ML-r2SCAN predicts that amorphous Zr0.93Pb0.07O0.51N0.947 (remark: a learned potential made the glass) has an ε(0) of 30.7. ML-r2SCAN predicts that amorphous BO0.358N0.761 (remark: a learned potential made the glass) has an ε(0) of 5.30. ML-r2SCAN gives amorphous (Ta2O5)0.492(ZrO2)0.438(Nb2O5)0.07 (remark: a learned potential made the glass) an ε(0) of 20.2. ML-r2SCAN predicts that amorphous Sn27W12Ge23Sb38 (at.%) (remark: a learned potential made the glass) has an ε(0) of 29.6. ML-r2SCAN gives amorphous (Ga2O3)0.37(HfO2)0.342(ZrO2)0.288 (remark: a learned potential made the glass) an ε(0) of 15.7. ML-r2SCAN gives amorphous Si0.59Ca0.24B0.11Al0.06O0.735N0.626 (remark: a learned potential made the glass) an ε(0) of 8.6. ML-r2SCAN predicts that amorphous (Y2O3)0.31(In2O3)0.278(SiO2)0.413 (remark: a learned potential made the glass) has an ε(0) of 13.9. ML-r2SCAN predicts that amorphous W0.52La0.33Ca0.15O1.244N0.641 (remark: a learned potential made the glass) has an ε(0) of 17.5. ML-r2SCAN gives amorphous In19Ge22Se59 (at.%) (remark: a learned potential made the glass) an ε(0) of 13.6. ML-r2SCAN gives amorphous Bi92Pd8 oxynitride with 80% N (remark: a learned potential made the glass) an ε(0) of 27.3. ML-r2SCAN predicts that amorphous (MgO)0.675(B2O3)0.325 (remark: a learned potential made the glass) has an ε(0) of 7.10. ML-r2SCAN predicts that amorphous Sc63Ge30Si7 oxide (remark: a learned potential made the glass) has an ε(0) of 14.1.